| crystal | space group | system | method | remark | result |
|---|---|---|---|---|---|
| CaYO2(O2) | Cm | - | ML-r²SCAN | - | effective hole mass 4.0 m0 |
| Sc6NdBa3SbSe13 | P2_1/c | Cl_Se center, growth conditions most conducive to defect formation | ML-r²SCAN with HSE06 band edges | further charges may be stable | defect formation energy at mid-gap 0.54 eV |
| Be3P2O8 (10-1) | C2 | - | ML-r²SCAN | - | IP 7.96 eV |
| amorphous Al0.7Ga0.3O1.5 on Si | - | - | ML-r²SCAN with hybrid band edges | a learned potential made the glass; this method failed a lab check | conduction-band offset ΔE_c (Al0.7Ga0.3O1.5 minus Si) 0.68 eV |
| C12H23PSe | P-1 | - | ML-r²SCAN+rVV10 | - | heat of formation -0.13 eV atom⁻¹ |
| Ag3ZrTe4 | P-43m | - | ML-r²SCAN | - | predicted E_g 0.00 eV |
| high-temperature BaSiO3 (001) on orthorhombic PtGe2 (010) | - | - | ML-r²SCAN+rVV10 | this method failed a lab check | work of separation 0.80 J m-2 |
| YAlN2 | P3121 | - | ML-r²SCAN | without LO-TO splitting | maximum zone-center phonon frequency (no LO-TO splitting) 855 cm-1 |
| monolayer PdS2 on ZrC(100) | - | - | ML-r²SCAN+rVV10 with HSE06 band edges | this method failed a lab check | n-type barrier height 0.53 eV |
| PdGe15Te8S8 | P1 | (1-11) surface | ML-r²SCAN | - | surface energy 0.22 J m-2 |
| Zn3MgSe4 | I-42m | Zn_Se center | ML-DD-RSH-CAM | further charges may be stable | (0/−1) charge transition level above the VBM 3.03 eV |
| AlIn2Ag3Se6 | I-4 | Al and In on each other's sites, charge: 0 | ML-r²SCAN | - | antisite pair formation energy (nearby sites) 0.05 eV |
| WPdZnO6 (2-1-12) | P312 | - | ML-r²SCAN | - | IP 7.27 eV |
| HfSc2K2Te6 | C2/m | - | ML-r²SCAN+rVV10 | - | predicted E_g 0.83 eV |
| Ta | Im-3m | dilute Co solute | ML-r²SCAN | - | solution energy relative to the elemental solute 0.29 eV |
| OsGaP | P-62m | Os and Ga on each other's sites, charge: 0 | ML-r²SCAN | - | antisite pair formation energy (nearby sites) 2.89 eV |
| AlFeCaO4 | C2 | - | ML-r²SCAN | - | electronic contribution to the dielectric constant from r2SCAN 3.55 |
| half-Heusler NiTiSi | - | - | ML-r²SCAN | - | shear modulus of elasticity 105 GPa |
| In15Mg28Ge3N10 | Cccm | In and Mg on each other's sites, charge: 0 | ML-r²SCAN | - | antisite pair formation energy (nearby sites) 0.74 eV |
| TiAs2O7 (titanium pyroarsenate) | C2/c | Si_As center, growth conditions most conducive to defect formation | ML-r²SCAN with HSE06 band edges | further charges may be stable | defect formation energy at mid-gap 0.99 eV |
| Cd0.5Mg0.5Te/Zn0.0625Mg0.9375S0.4375Te0.5625 on CdTe(001) | - | - | ML-HSE06 + SOC | this method failed a lab check | CBM of Zn0.0625Mg0.9375S0.4375Te0.5625 relative to Cd0.5Mg0.5Te 0.13 eV |
| Ti9Bi4O18 | P-1 | - | ML-PBEsol | - | predicted E_g 0.00 eV |
| film of Re (0001) on Sc2O3 (110) (bixbyite type) | - | - | ML-r²SCAN+rVV10 with HSE06 band edges | - | n-type barrier height 2.08 eV |
| Pnma GdAlO3(001) on Pm-3m BaSnO3(110) | - | - | ML-r²SCAN+rVV10 with HSE06 band edges | 4f levels left out | VBM of GdAlO3 relative to BaSnO3 0.36 eV |
| W2La3Ac3Se6O6F6 | P6_3/m | - | ML-r²SCAN | - | total (electronic + ionic) dielectric constant 18.3 |
| Mn3CN | P3m1 | - | ML-r²SCAN | - | shear modulus of elasticity 86 GPa |
| In0.0625Ga0.9375As/Zn0.5625Cd0.4375Se on InP(001) | - | - | ML-HSE06 + SOC | this method failed a lab check | CBM of Zn0.5625Cd0.4375Se relative to In0.0625Ga0.9375As 0.12 eV |
| ScZn on BP(001) | - | - | ML-r²SCAN | - | interfacial energy per unit area (γ_int) 0.19 J m-2 |
| glassy Al–Ti–Se (43 at.% Al, 33 at.% Ti and 24 at.% Se) | - | - | ML-r²SCAN | a learned potential made the glass | DC dielectric constant 15.6 |
| CaBa17As9H9 | P2_1 | - | ML-r²SCAN+rVV10 | - | electron effective mass 1.36 m0 |
| Rb2BiKBr6 | R3 | - | ML-r²SCAN+rVV10 | - | effective hole mass 10.4 m0 |
| glassy hafnium niobium lanthanum oxide (Nb/(Hf+Nb+La) = 0.24, La/(Hf+Nb+La) = 0.21) | - | - | ML-r²SCAN+rVV10 | a learned potential made the glass | E_form -3.55 eV atom⁻¹ |